Surrogate-model predictions

Crystal	Method	Interface separation energy [J m-2]
Sb$_{2}$Te(0001)/SrPd$_{2}$(110) junction	surrogate r2SCAN+rVV10	1.73
tantalum arsenide (001)/dimolybdenum nitride (101) junction	surrogate r2SCAN+rVV10	4.54